Surrogate-model predictions for materials that may not exist (not first-principles results):

compound, space group, method, remark, estimated bandgap energy [eV]
HfCoIr12Rh2, P4/mmm, ML-hybrid DFT (HSE06), -, 0.00
Dy₂S₄Sr, Pnma, ML-hybrid DFT (HSE06), 4f levels left out, 2.66
CuGe₂InP₄, P-42₁m, ML-hybrid DFT (HSE06), -, 0.78
AgBr₃H₃NSn, Cc, ML-hybrid DFT (HSE06), -, 2.92
O₁₇Ta₃Th₃Zr₃, Pnnm, ML-hybrid DFT (HSE06), -, 1.30
H₆IrRb₃, Fm-3m, ML-hybrid DFT (HSE06), -, 4.39
Ca₃SeTe₂, Pnma, ML-hybrid DFT (HSE06), -, 2.33
AgCd₂InS₄, Cm, ML-evGW0, -, 1.44
Cd₂MnO₁₁S₃, P2₁/c, ML-hybrid DFT (HSE06), -, 4.91
MgPtSc2O6, Fmmm, ML-hybrid DFT (HSE06), -, 3.54
Al₂BeGeN₄, I-42m, ML-hybrid DFT (HSE06), -, 4.73
KNiPuS3, Cmcm, ML-G0W0 with spin-orbit coupling, -, 0.81
C₂O₆RbZn, C2/c, ML-hybrid DFT (HSE06), -, 0.00
Ba₆IrLa₂NaO₁₁Se, P2₁/c, ML-hybrid DFT (HSE06), -, 1.55
AsBHRb, P3m1, ML-hybrid DFT (HSE06), -, 2.60
yttrium mononitride (YN), I4₁md, ML-hybrid DFT (HSE06), -, 1.38
C₂CsO₆Sm, C2/c, ML-hybrid DFT (HSE06), 4f levels left out, 6.05
KSi(Ti₂O₄)₂·6H₂O, C2/m, ML-hybrid DFT (HSE06), -, 1.52
AmF₈Fr₃, I4/mmm, ML-hybrid DFT (HSE06), -, 2.60
ordered Sr₀.₅Ca₀.₅Te, P6₃/mmc, ML-G0W0 with spin-orbit coupling, -, 2.88
K2RbInCl4, P-1, ML-hybrid DFT (HSE06), -, 4.25
CaS₄Sc₂, Pnma, ML-hybrid DFT (HSE06), -, 2.25
beryllium sulphide (BeS), P4/nmm, ML-hybrid DFT (HSE06), -, 3.87
In₅S₂Sn, I4/mmm, ML-hybrid DFT (HSE06), -, 0.00